Estimated by a model fitted to DFT

{"formula": "P6/mmm SrAg5(0001) on Fm-3m Ag(100)", "xc": "estimated r2SCAN+rVV10", "work of separation [J/m^2]": 2.14}
{"formula": "I4/mmm Na4OI2(001) on P21/m TiS3(001)", "xc": "estimated r2SCAN+rVV10", "work of separation [J/m^2]": 0.26}
{"formula": "Tc(10-10) (P63/mmc) on a RhSi(110) (P213) substrate", "xc": "estimated r2SCAN+rVV10", "work of separation [J/m^2]": 3.93}
{"formula": "Ac(110) (Fm-3m) on a WC(10-10) (P-6m2) substrate", "xc": "estimated r2SCAN+rVV10", "work of separation [J/m^2]": 2.84}
{"formula": "GdVO4(100) (I41/amd) on a ZrO2(111) (Fm-3m) substrate", "xc": "estimated r2SCAN+rVV10", "work of separation [J/m^2]": 1.21}
{"formula": "I4mm Pb2ZrTiO6(100) [perovskite (110)] on Fm-3m PbS(110)", "xc": "estimated r2SCAN+rVV10", "work of separation [J/m^2]": 0.98}
{"formula": "LuPd(110) (Pm-3m) on a ZrGeTe4(010) (Cmc21) substrate", "xc": "estimated r2SCAN+rVV10", "remark": "this method failed a lab check: work of separation", "work of separation [J/m^2]": 1.27}
{"formula": "Ga(111) (Cmce) on a Rh(100) (Fm-3m) substrate", "xc": "estimated r2SCAN+rVV10", "work of separation [J/m^2]": 4.52}
{"formula": "Cu(111) deposited on Ta-ended Ta2AlC(0001)", "xc": "estimated r2SCAN+rVV10", "remark": "this method has passed no lab check, and failed one on pairs that react", "work of separation [J/m^2]": 4.36}
{"formula": "NiS(10-11) (R3m) on a LiZn(111) (Fd-3m) substrate", "xc": "estimated r2SCAN+rVV10", "work of separation [J/m^2]": 1.82}
{"formula": "Li(110) deposited on Si2N2O(110)", "xc": "estimated r2SCAN+rVV10", "remark": "this method failed its lab check", "work of separation [J/m^2]": 2.36}
{"formula": "Hf(0001) deposited on KMgF3(110)", "xc": "estimated r2SCAN+rVV10", "remark": "this method failed a lab check: a work of adhesion's change between two substrates", "work of separation [J/m^2]": 0.96}
{"formula": "Th2N2Te(101) (I4/mmm) on a PbBr2(001) (Pnma) substrate", "xc": "estimated r2SCAN+rVV10", "work of separation [J/m^2]": 0.64}
{"formula": "Pnma HfSi(210) on Fd-3m YNi2(110)", "xc": "estimated r2SCAN+rVV10", "work of separation [J/m^2]": 3.4}
{"formula": "SrPd5(10-10) (P6/mmm) on a Ni3Sn4(100) (C2/m) substrate", "xc": "estimated r2SCAN+rVV10", "work of separation [J/m^2]": 3.39}
{"formula": "YPd3(100) (Pm-3m) on a CoB(110) (Pnma) substrate", "xc": "estimated r2SCAN+rVV10", "work of separation [J/m^2]": 3.81}
{"formula": "P6/mmm NbB2(10-11) on F-43m AlSb(111)B", "xc": "estimated r2SCAN+rVV10", "remark": "this method failed a lab check: work of separation", "work of separation [J/m^2]": 1.25}
{"formula": "YCo5(10-10) (P6/mmm) on a TiAl3(101) (I4/mmm) substrate", "xc": "estimated r2SCAN+rVV10", "work of separation [J/m^2]": 4.56}
{"formula": "Ta2Ni(110) (I4/mcm) on a SrNb4O6(001) (P4/mmm) substrate", "xc": "estimated r2SCAN+rVV10", "work of separation [J/m^2]": 2.73}
{"formula": "ScGe(010) (Cmcm) on a FeCo(110) (Pm-3m) substrate", "xc": "estimated r2SCAN+rVV10", "work of separation [J/m^2]": 2.84}
{"formula": "Pb(111) deposited on Zr-ended ZrB2(0001)", "xc": "estimated r2SCAN+rVV10", "remark": "this method has passed no lab check, and failed one on pairs that react", "work of separation [J/m^2]": 2.59}
{"formula": "P4132 Nb3Al2C(110) on Fm-3m Co2FeSi(110)", "xc": "estimated r2SCAN+rVV10", "work of separation [J/m^2]": 4.3}
{"formula": "Ca2ZnN2(001) (I4/mmm) on a ScF3(100) (Pm-3m) substrate", "xc": "estimated r2SCAN+rVV10", "work of separation [J/m^2]": 0.44}
{"formula": "TiC(100) (Fm-3m) on a GaN(10-10) (P63mc) substrate", "xc": "estimated r2SCAN+rVV10", "remark": "this method failed a lab check: work of separation", "work of separation [J/m^2]": 1.65}
{"formula": "CaAgP(0001) (P-62m) on a Rb2PtS2(011) (Immm) substrate", "xc": "estimated r2SCAN+rVV10", "work of separation [J/m^2]": 0.79}
{"formula": "Pnnm OsP2(001) on P63/mmc K3P(10-10)", "xc": "estimated r2SCAN+rVV10", "work of separation [J/m^2]": 1.1}
{"formula": "P4/mmm TaRu(110) on Pnma BaH2(011)", "xc": "estimated r2SCAN+rVV10", "remark": "this method failed a lab check: work of separation", "work of separation [J/m^2]": 2.05}
{"formula": "Fe4N(100) (Pm-3m) on a HfH2(112) (I4/mmm) substrate", "xc": "estimated r2SCAN+rVV10", "work of separation [J/m^2]": 3.28}
{"formula": "Ti(10-11) (P63/mmc) on a TmTl(100) (Pm-3m) substrate", "xc": "estimated r2SCAN+rVV10", "work of separation [J/m^2]": 3.1}
{"formula": "HoMg(100) (Pm-3m) on an InAs(100) (F-43m) substrate", "xc": "estimated r2SCAN+rVV10", "remark": "this method failed a lab check: work of separation", "work of separation [J/m^2]": 2.79}
{"formula": "Pnma CoB(001) on R-3m RbTmO2(0001)", "xc": "estimated r2SCAN+rVV10", "remark": "this method failed a lab check: work of separation", "work of separation [J/m^2]": 0.53}
{"formula": "InTaO4(11-1) (P2/c) on a CaO(100) (Fm-3m) substrate", "xc": "estimated r2SCAN+rVV10", "work of separation [J/m^2]": 1.23}